This document contains no calculations or measurements, only machine-learned estimates of what each named method would give. Some random noise has been added.

System: Ge on the Si sublattice at the interface that Si(110) forms with ScNi2Ga (remark: an idealized interface); functional: ML-estimated r2SCAN; interfacial segregation energy: about -0.13 eV.
Density functional theory with ML-estimated r2SCAN puts the work of separation (relaxed, with the impurity staying on whichever surface gives the lower energy) for Pt(111) deposited over S impurities at 9.5e14 cm⁻² on HfO2(001) (baddeleyite structure) (remark: not checked against measurements) at 0.10 J/m².
For SiGe with Pt substituting for Ge sitting right next to a single Al interstitial, ML-estimated HSE06 gives the pair binding strength (energy by which the neutral pair lies below its separate neutral constituents) as 2.39 eV.
We report the ML-estimated r2SCAN+rVV10 relaxed separation energy per unit area for a film of Sb(0001) on delafossite-type PdCoO2(01-12) with H at a coverage of 0.38 ML at the interface (remark: this method has passed no lab check, and failed one on pairs that react) as 0.6 J/m².
The table lists the ML-estimated r2SCAN+rVV10 relaxed adhesion energy (work per area to split the interface, minimized over which surface keeps the impurity) for Ni(111) on lithium niobate-type LiTaO3(11-20) with S at an areal density of 4.9 nm^-2 where the two meet (remark: this method failed a lab check: a work of adhesion's change between two substrates) as 0.4 J/m².
For the Ti_Al substitutional defect next to the Ru_i defect in α-Al2O3, the pair binding energy (neutral charge states, negative if unbound) at the ML-estimated HSE06 level of theory is 0.8 eV.
